| Compound | Space group | Theory | Remark | Result |
|---|---|---|---|---|
| Sm2GaSe | Cmcm, #63 | ML-r2SCAN+rVV10 | - | formation enthalpy -1.5 eV/atom |
| junction between SrTi0.25Hf0.75O3 and Pb0.5Sr0.5SnO3, strained to PrScO3 (001) | - | an ML model of a dielectric-dependent hybrid with spin–orbit coupling | this method failed a lab check | valence band step from Sr0.5Pb0.5SnO3 to SrHf0.75Ti0.25O3 -0.7 eV |